We used a machine-learned model to estimate what the named method would give for every value below; these are not calculations or measurements. Some random noise has been added.

Checked the estimated HSE06 pair binding energy for SiGe, ordered as zinc blende (the real alloy is random) with a single Mg atom replacing Ge sitting right next to an extra W atom between lattice sites (remark: all defects neutral) and got 2.1 eV.
Using estimated r2SCAN, we find that the bulk-to-interface transfer energy (dopant energy at the best interface site minus that in the semiconductor) for an interstitial Al atom at the interface of SiGe(001) with an overlayer of LaPd3 (relaxed from COD 1523422) (remark: an idealized interface) is about -3.7 eV.
Applied to the Ga-on-Si substitution sitting between the NbAu2 film and the Si(111) surface (remark: an idealized interface), estimated r2SCAN gives the segregation energy (final minus initial energy as the dopant leaves the semiconductor interior for the best interface site) as -1.13 eV.
Question: For S occupying one Se site adjacent to As substituting for Se in ZnSe (F-43m), what is the binding energy (neutral pair relative to its separate neutral parts, positive if bound) in estimated HSE06? Answer: 0.40 eV.
In estimated HSE06, the defect-pair binding energy (all species neutral, positive for attraction) associated with Au at an interstitial site as a nearest neighbour of the Mo_i defect in germanium is 0.92 eV.
